Surrogate-model predictions

P63/mcm Ta5N6(10-10) on P21/c Pd7Se2(10-1) / ML-estimated r2SCAN+rVV10 / W<sub>sep</sub>: 3.4 J/m2
hexagonal Hf (10-11)/cubic Fe<sub>4</sub>N (110) junction / ML-estimated r2SCAN+rVV10 / W<sub>sep</sub>: 4 J/m2
hexagonal ZnO (0001)B/cubic Rb<sub>2</sub>S (111) junction / ML-estimated r2SCAN+rVV10 / W<sub>sep</sub>: 1.5 J/m2
cubic Pd (100)/hexagonal YCuO<sub>2</sub> (11-22) junction / ML-estimated r2SCAN+rVV10 (remark: this method failed a lab check: work of separation) / W<sub>sep</sub>: 1.6 J/m2
Cmcm TaB(010) on Pnma Ru2Si(010) / ML-estimated r2SCAN+rVV10 / W<sub>sep</sub>: 5.5 J/m2
hexagonal Mo<sub>2</sub>GaC (0001)/cubic CsAu (110) junction / ML-estimated r2SCAN+rVV10 (remark: this method failed a lab check: work of separation) / W<sub>sep</sub>: 1.3 J/m2
TaN (10-10) [P-62m]/trigonal Se (10-10) junction / ML-estimated r2SCAN+rVV10 (remark: this method failed a lab check: work of separation) / W<sub>sep</sub>: 2.7 J/m2
hexagonal Pt<sub>2</sub>B (0001)/cubic LaMg<sub>3</sub> (111) junction / ML-estimated r2SCAN+rVV10 / W<sub>sep</sub>: 3.3 J/m2
monoclinic ZrSe<sub>3</sub> (001)/tetragonal BaWO<sub>4</sub> (001) junction / ML-estimated r2SCAN+rVV10 / W<sub>sep</sub>: 0.3 J/m2
cubic Mo (110)/cubic LiCl (100) junction / ML-estimated r2SCAN+rVV10 (remark: this method failed a lab check: work of separation) / W<sub>sep</sub>: 0.5 J/m2
cubic HfW<sub>2</sub> (100)/hexagonal NbAu<sub>2</sub> (11-20) junction / ML-estimated r2SCAN+rVV10 / W<sub>sep</sub>: 4.9 J/m2
cubic Ni<sub>3</sub>Ge (111)/trigonal SiTe<sub>2</sub> (0001) junction / ML-estimated r2SCAN+rVV10 / W<sub>sep</sub>: 1.6 J/m2
I4/mmm SrGa4(101) on I41/amd MoB(001) / ML-estimated r2SCAN+rVV10 / W<sub>sep</sub>: 2.7 J/m2
tetragonal Ba<sub>2</sub>Nb<sub>5</sub>O<sub>9</sub> (001)/orthorhombic NiB (010) junction / ML-estimated r2SCAN+rVV10 / W<sub>sep</sub>: 1.9 J/m2
monoclinic ZrS<sub>3</sub> (001)/monoclinic As<sub>2</sub>Se<sub>3</sub> (010) junction / ML-estimated r2SCAN+rVV10 / W<sub>sep</sub>: 0.3 J/m2
Pt (001) coating on Sr-terminated cubic perovskite-type SrMoO<sub>3</sub> (001) / ML-estimated r2SCAN+rVV10 (remark: this method has passed no lab check, and failed one on pairs that react) / W<sub>sep</sub>: 2 J/m2
cubic HoS (100)/monoclinic Y<sub>2</sub>Si<sub>2</sub>O<sub>7</sub> (110) junction / ML-estimated r2SCAN+rVV10 (remark: this method failed a lab check: work of separation) / W<sub>sep</sub>: 1.2 J/m2
hexagonal Sr (0001)/cubic CeO<sub>2</sub> (111) junction / ML-estimated r2SCAN+rVV10 (remark: this method failed a lab check: work of separation) / W<sub>sep</sub>: 1.9 J/m2
cubic Sc<sub>2</sub>O<sub>3</sub> (100)/tetragonal Ba<sub>2</sub>ZrS<sub>4</sub> (001) junction / ML-estimated r2SCAN+rVV10 / W<sub>sep</sub>: 0.9 J/m2
hexagonal Hf (10-10)/orthorhombic Cu<sub>2</sub>CdSiS<sub>4</sub> (010) junction / ML-estimated r2SCAN+rVV10 (remark: this method failed a lab check: work of separation) / W<sub>sep</sub>: 2.1 J/m2
cubic Ni (100)/cubic Ti<sub>2</sub>C (100) junction / ML-estimated r2SCAN+rVV10 / W<sub>sep</sub>: 4.1 J/m2
orthorhombic BaSi<sub>2</sub>O<sub>5</sub> (100)/tetragonal CdAs<sub>2</sub> (100) junction / ML-estimated r2SCAN+rVV10 / W<sub>sep</sub>: 0.9 J/m2
orthorhombic Cu<sub>3</sub>Al (100)/hexagonal Ti<sub>2</sub>AlN (0001) junction / ML-estimated r2SCAN+rVV10 / W<sub>sep</sub>: 4.3 J/m2
F-43m ZnSe(110) on R-3m RbHoO2(10-11) / ML-estimated r2SCAN+rVV10 / W<sub>sep</sub>: 0.7 J/m2
rhombohedral GaF<sub>3</sub> (0001)/hexagonal MoTe<sub>2</sub> (0001) junction / ML-estimated r2SCAN+rVV10 / W<sub>sep</sub>: 0.2 J/m2
trigonal SiO<sub>2</sub> (10-10)/monoclinic Nb<sub>2</sub>O<sub>5</sub> (100) junction / ML-estimated r2SCAN+rVV10 / W<sub>sep</sub>: 3.3 J/m2
orthorhombic NaMgF<sub>3</sub> (001)/orthorhombic ZnAs (010) junction / ML-estimated r2SCAN+rVV10 / W<sub>sep</sub>: 0.5 J/m2
Ga (010) coating on V-terminated cubic perovskite-type SrVO<sub>3</sub> (001) / ML-estimated r2SCAN+rVV10 (remark: this method has passed no lab check, and failed one on pairs that react) / W<sub>sep</sub>: 0.9 J/m2
tetragonal Sr<sub>2</sub>Nb<sub>5</sub>O<sub>9</sub> (001)/tetragonal Sn (110) junction / ML-estimated r2SCAN+rVV10 / W<sub>sep</sub>: 1.2 J/m2
hexagonal Mg (0001)/tetragonal BaO<sub>2</sub> (001) junction / ML-estimated r2SCAN+rVV10 (remark: this method failed a lab check: work of separation) / W<sub>sep</sub>: 5.3 J/m2
V (110) coating on FeB-type TiSi (110) / ML-estimated r2SCAN+rVV10 (remark: this method has passed no lab check, and failed one on pairs that react) / W<sub>sep</sub>: 4.1 J/m2
monoclinic CoGe (100)/hexagonal Ti (0001) junction / ML-estimated r2SCAN+rVV10 / W<sub>sep</sub>: 4.4 J/m2